Machine-learning estimates, not calculations

{"formula": "h-BN", "sg": "P63/mmc", "case": "Ga on B's site next to interstitial Mn", "xc": "ML-estimated HSE06", "pair binding energy for a Fermi level at the valence band's top [eV]": 0.52}
{"formula": "AlAs", "case": "Al-site Ta with an adjacent Al vacancy in the -4 charge state, zinc-blende", "xc": "ML-r2SCAN", "migration barrier [eV]": 2.12}
{"formula": "hafnon, HfSiO4", "case": "single Be interstitial as a nearest neighbour of a single Si vacancy", "xc": "ML-estimated HSE06", "E_B (neutral) [eV]": 8.94}
{"formula": "wurtzite ZnO", "sg": "P63mc", "case": "single N atom replacing O with one Sc atom in place of a host Zn atom as its nearest neighbour", "xc": "estimated HSE06", "binding energy (Fermi level at the valence band's top) [eV]": -1.41}